Values estimated by a neural network for real and hypothetical materials

* SrCaZnAg (F-43m, #216): ML-r2SCAN R at λ = 633 nm 50.2 %
* Pt5Ag6 (C2/m, #12): ML-r2SCAN R at λ = 633 nm 65.0 %
* SrRhAsF (P4/nmm): ML-r2SCAN R at λ = 633 nm 31.9 %
* Y6MgAl5 (Cmmm): ML-r2SCAN R at λ = 633 nm 60.3 %
* Ba2Au3Sn (Cm): ML-r2SCAN R at λ = 633 nm 52.5 %
* SrCa2Ga (P4/mmm): ML-r2SCAN R at λ = 633 nm 69.4 %
* Hf4ZnCN2 (P-6m2, #187): ML-r2SCAN R at λ = 633 nm 52.9 %
* MgPdTiAg (F-43m): ML-r2SCAN R at λ = 633 nm 52.4 %
* Sr3SiGePd (F-43m): ML-r2SCAN R at λ = 633 nm 46.2 %
* Co8Ni3Pt5 (P4/mmm): ML-r2SCAN R at λ = 633 nm 66.9 %
* Y2Sc2Ta2O (I4/mmm): ML-r2SCAN R at λ = 633 nm 53.2 %
* CaY4V10Si3Ir4 (Pc): ML-r2SCAN R at λ = 633 nm 55.3 %